| crystal | functional | remark | work per unit area to separate the interface into two free surfaces [J m-2] |
|---|---|---|---|
| ZnO2H2(001) (P212121)/GaSb(100) (F-43m) | ML-r2SCAN+rVV10 | this method failed a lab check | 1.06 |